Compound, Symmetry, Theory, mh* [m0]
BiCu₃Te₇IF₃, "P2₁2₁2₁, orthorhombic", ML-r2SCAN+rVV10, 1.66
ordered EuI₁.₅Br₀.₅, "P3m1, trigonal", ML-r2SCAN+rVV10, 23.8
MgCaCs₂P₂, "P2, monoclinic", ML-r2SCAN+rVV10, 1.94
RaCaSnP₄Os₂, "P-1, triclinic", ML-r2SCAN, 0.64
Ga₃InS₅, "P2₁, monoclinic", ML-r2SCAN, 1.66
Zr₃MgLi₂O₈, "P2₁/c, monoclinic", ML-r2SCAN, 4.8
FeSb₂O₃Cl₂, "P-1, triclinic", ML-r2SCAN+U+rVV10, 17.7
TaTl₃Se₃S, "R3m, rhombohedral", ML-r2SCAN+rVV10, 0.74
CaLi₂I₃Br, "Pnnm, orthorhombic", ML-r2SCAN+rVV10, 1.48
C₂₄H₁₆Br₄Cu₂FeN₈, "P-1, triclinic", ML-r2SCAN+rVV10, 13.9
Re₂Zn₃Nd₃B₁₅O₃₇, "P2₁/c, monoclinic", ML-r2SCAN, 12.5
TlAl₄CsTe₈, "P2/c, monoclinic", ML-r2SCAN+rVV10, 0.99
Pd₂Fe₄AlCl₁₂F₈, "Cm, monoclinic", ML-r2SCAN+U+rVV10, 4.1
KNaGa2Br8, Pca21, ML-r2SCAN+rVV10, 7.9
N16H10ClFO, P-1, ML-r2SCAN+rVV10, 15.4
PtMgGeO₅, "C2/c, monoclinic", ML-r2SCAN, 1.87